Machine-learning estimates, not calculations

compound	theory	remark	work of separation [J m⁻²]
Mg (0001)/SrGa4 (101) interface	ML-predicted r2SCAN+rVV10	-	1.38
Cu3Au(111) on Ti-ended Ti2AlC(0001) (211 MAX structure)	ML-predicted r2SCAN+rVV10	this method has passed no lab check, and failed one on pairs that react	4.12